These calculated values have been blurred a little, so none is exact

The 1NN complex of Cr at an interstitial site with one Au atom in place of a host Si atom in Si-I was studied in approximate HSE06, where its binding energy (positive if they attract) (between neutral defects) equals 1.9 eV.

A nearest-neighbor pair of interstitial F and substitutional S on the C sublattice in 4H-SiC was studied in approximate HSE06, where its +1/0 thermodynamic level below the CBM equals 0.69 eV.

A nearest-neighbor pair of a Ti atom occupying a Hf site and substitutional Mg on the Hf sublattice in monoclinic HfO2 was studied in approximate HSE06, where its defect-pair binding energy for Mg_Hf(0) + Ti_Hf(0) → Mg_Hf–Ti_Hf(0) equals 0.29 eV.

F on O's site next to Nb on Ti's site in rutile TiO2 was studied in approximate HSE06 (remark: sensitive to the host's soft mode), where its neutral binding energy equals -0.78 eV.

Hf on Ge's site next to N on O's site in α-quartz GeO2 (P3121) was studied in approximate HSE06, where its binding energy (positive if they attract) (Hf_Ge(0) + N_O(+1) → Hf_Ge–N_O(+1)) equals 0.17 eV.

Within approximate HSE06, La on Zr's site next to N on O's site in zircon, ZrSiO4 (remark: La_Zr–N_O(+3) may not be converged; the host may rearrange around La_Zr–N_O(+3)) is found to have a +3/+1 thermodynamic level below the CBM of 4.9 eV.

A nearest-neighbor pair of F on the O site and a F_O substitution in B4 ZnO was studied in approximate HSE06, where its complex binding energy, F_O(+1) + F_O(+1) → F_O–F_O(+2) equals -0.45 eV.

The Al monovacancy directly beside the H interstitial in wurtzite AlN was studied in approximate HSE06 (remark: v_Al can rearrange into a lower defect), where its binding energy (positive if they attract) (v_Al(-1) + H_i(+1) → v_Al–H_i(0)) equals 3.27 eV.

Within approximate HSE06, substitutional In on the Ga site immediately neighbouring Al on the Ga sublattice in beta-Ga2O3 is found to have a neutral binding energy of -0.22 eV.

Within approximate HSE06, N on As's site next to a vacancy of Ga in zinc-blende GaAs is found to have a -2/-3 charge-state transition energy above the VBM of 0.14 eV.

Within approximate HSE06, Mg on C's site next to Sn on C's site in diamond is found to have a fixed-charge binding energy for Mg_C(-1) + Sn_C(0) → Mg_C–Sn_C(-1) of 2.81 eV.

A complex of substitutional Si on the Ga site and N at an interstitial site at nearest-neighbour separation in wurtzite GaN was studied in approximate HSE06, where its location of ε(+2/+1) above the valence band edge equals 1.47 eV.

The P_Te-H_i complex in zinc-blende ZnTe was studied in approximate HSE06, where its reaction energy gain for P_Te(-1) + H_i(-1) → P_Te–H_i(-2) equals -0.63 eV.

The N_O-Y_Al pair in α-Al2O3 was studied in approximate HSE06, where its binding energy (positive if they attract) (N_O(+1) + Y_Al(0) → N_O–Y_Al(+1)) equals 0.42 eV.

Within approximate HSE06, an Al atom occupying a Zr site paired with Sc on the Hf site in HfZrO4 (Pc) (an ordered alloy) (remark: Al_Zr–Sc_Hf(+2) can rearrange into a lower defect; the host may rearrange around Al_Zr–Sc_Hf(+2); Al_Zr–Sc_Hf can rearrange into a lower defect; the host may rearrange around Al_Zr(+1); the host may rearrange around Sc_Hf(+1)) is found to have a binding energy (positive if they attract) (Fermi level at the host's own trapped hole's level) of 1.29 eV.

A vacancy left by a missing O atom immediately neighbouring F on the O sublattice in tetragonal SrTiO3 was studied in approximate HSE06 (remark: sensitive to the host's soft mode; the perfect host can distort, which the reference lacks), where its binding energy (attraction positive) for F_O(+1) + v_O(+2) → F_O–v_O(+3) equals -0.33 eV.

Within approximate r2SCAN, the interstitial In atom [+1] in CaF2 (Fm-3m) (fluorite-type) (remark: r2SCAN's barrier changed by -0.34 eV from the smaller supercell to the larger, so it may not be converged in the cell's size) is found to have a kinetic barrier to long-range diffusion (in all three dimensions) of 1.89 eV.

Within approximate HSE06, Hf on Si's site next to Si on N's site in β-Si3N4 is found to have a stabilization energy of the pair in Hf_Si(-1) + Si_N(-1) → Hf_Si–Si_N(-2) of 0.35 eV.

Within approximate HSE06, N at a site normally held by P as a nearest neighbour of the P monovacancy in zinc-blende InP is found to have a ε(+3/+1) above the valence band maximum of 0.3 eV.

Within approximate r2SCAN, diffusing B interstitials in Al (Fm-3m) (fcc) is found to have a rate-limiting migration barrier (in all three dimensions) of 0.33 eV.

The nearest-neighbour pair of La on the Hf sublattice and B on the Si sublattice in zircon-type HfSiO4 was studied in approximate HSE06, where its binding energy (positive if they attract) (Fermi level at the conduction band's bottom) equals -0.08 eV.

Within approximate HSE06, Al substituting for Ge in the first coordination shell of the As-on-Ge substitution in diamond-cubic Ge (Fd-3m) is found to have a binding energy (attraction positive) for Al_Ge(-1) + As_Ge(+1) → Al_Ge–As_Ge(0) of 0.57 eV.

Within approximate HSE06, Re on the W sublattice with Cl at a site normally held by Se as its nearest neighbour in 2H-WSe2 (P63/mmc) (remark: the donor level of Re_W is probably too deep) is found to have a binding energy with the Fermi level at the conduction band's bottom of 0.9 eV.

Sc(Cd) diffusing via V(Cd), q = -1 in CdTe (F-43m) (zinc-blende) was studied in approximate r2SCAN, where its activation energy for migration (in all three dimensions) equals 0.87 eV.

Within approximate HSE06, the C_O-Cl_O complex in monoclinic ZrO2 (remark: the host may rearrange around C_O–Cl_O(+7); C_O–Cl_O(+7) may not be converged; C_O(+6) may not be converged; a level of C_O–Cl_O may be missing) is found to have a binding energy associated with C_O(+6) + Cl_O(+1) → C_O–Cl_O(+7) of -0.26 eV.

Within approximate HSE06, the 1NN complex of the Si_Al substitutional defect with one H atom in an interstitial position in zinc-blende AlAs is found to have an association energy for Si_Al(+1) + H_i(+1) → Si_Al–H_i(+2) of -0.43 eV.

Vanadium interstitial migration in stannous oxide (P4/nmm) (tetragonal, q = +2, unpaired electrons: 3) was studied in approximate HSE06 hybrid DFT, where its migration barrier in the (0 0 1) plane equals 1.32 eV.

Within approximate HSE06, substitutional Ge on the Y site immediately neighbouring an extra H atom between lattice sites in bixbyite Y2O3 is found to have a +2/0 level below the conduction band minimum of 2.41 eV.

Within approximate HSE06, the nearest-neighbour pair of a vacancy on the La sublattice and the N-on-O substitution in rhombohedral LaAlO3 (R-3c) (remark: the host may rearrange around N_O–v_La(0)) is found to have a binding energy (positive if they attract) (between neutral defects) of 4.13 eV.

Within approximate HSE06, S on the N sublattice in the first coordination shell of H at an interstitial site in c-BN is found to have a E_B (neutral) of 3.93 eV.

Within approximate HSE06, the nearest-neighbour configuration of the O_N substitutional defect and Al substituting for Si in Si2N2O (Cmc21) is found to have a binding energy with the Fermi level at the valence band's top of 0.9 eV.

Within approximate HSE06, a nearest-neighbor pair of interstitial H and F replacing an O atom in wurtzite BeO is found to have a ε(+2/0) − E_V of 4.42 eV.